Estimated by a model fitted to DFT

Formula & Space group & System & Functional & Result \\
\hline
wurtzite BeO & - & single Hf atom replacing Be with Ca occupying one Be site as its nearest neighbour & ML-HSE06 & binding energy (positive if they attract) (Ca_Be(0) + Hf_Be(0) → Ca_Be–Hf_Be(0)) 0.72 eV \\
3C-SiC & F-43m & complex of Bi on the Si sublattice and a vacancy left by a missing C atom at nearest-neighbour separation & estimated HSE06 & charge-conserving binding energy for Bi_Si(+1) + v_C(+2) → Bi_Si–v_C(+3) 0.21 eV \\
theta-Al2O3 & C2/m & complex of an Ag_Al substitution and B substituting for Al & surrogate HSE06 & binding energy in the neutral charge state 0.7 eV \\
SiGe, ordered as zinc blende (the real alloy is random) & - & substitutional Ga on the Si site immediately neighbouring a single In atom replacing Si & ML-estimated HSE06 & binding energy evaluated at the conduction band's bottom -0.32 eV \\
cubic In2O3 & - & Hf on In's site next to interstitial Na & estimated HSE06 & binding energy of the neutral pair -0.32 eV \\
beta-Ga2O3 & - & Si_Ga-Ta_Ga complex & estimated HSE06 & binding energy of the pair in charge state +3 -0.51 eV \\
bulk hexagonal BN & - & Sr substituting for B paired with a V_N vacancy & ML-predicted HSE06 & binding energy (positive if they attract) (Sr_B(0) + v_N(+1) → Sr_B–v_N(+1)) 4.53 eV \\
hexagonal GaN & - & beryllium at a gallium site paired with a nitrogen atom at an interstitial site & ML-predicted HSE06 & binding energy (positive if they attract) (between neutral defects) 3.18 eV \\
rutile GeO2 & P42/mnm & first-neighbour pair formed by an interstitial Cu atom and the F-on-O substitution & ML-HSE06 & fixed-charge binding energy (q = +3) -0.7 eV \\
cubic Y2O3 & - & substitutional Ge on the Y site and the P_Y substitutional defect on neighbouring sites & ML-predicted HSE06 & stabilization energy of the pair in Ge_Y(-3) + P_Y(-2) → Ge_Y–P_Y(-5) 0.06 eV \\
monoclinic ZrO2 & - & Sb_Zr substitution next to a V_Zr vacancy & estimated HSE06 & binding energy of the +1 complex 0.23 eV \\
c-Si & - & interstitial C beside substitutional O on the Si sublattice & ML-predicted HSE06 & binding energy (positive if they attract) (between neutral defects) 3.1 eV \\
crystalline InGaZnO4, with Ga and Zn ordered in rows & - & interstitial Cr atom directly beside Zr occupying one Ga site & ML-HSE06 & binding energy of the +2 complex -0.2 eV \\
β-Si3N4 & - & complex of S in place of one N atom and interstitial K & estimated HSE06 & complex binding energy for total charge -2 1.31 eV \\
monoclinic HfO2 & - & Ag_Hf substitution paired with a missing O atom & surrogate HSE06 & binding energy of the -1 complex 2.68 eV \\
zinc-blende GaAs & F-43m & Cl_As-Se_As pair & ML-predicted HSE06 & binding energy evaluated at mid-gap -0.35 eV \\